These calculated values have been blurred a little, so none is exact

{"compound": "zinc-blende ZnS", "space_group": "F-43m", "system": "V_{S}-H_{i} associate", "method": "approximate HSE06", "transition level (3+/1+) above Ev [eV]": -0.11}
{"compound": "alpha-quartz silica", "space_group": "P3221", "system": "P_{Si}-S_{O} associate", "method": "approximate HSE06", "transition level (1+/1-) above Ev [eV]": 5.62}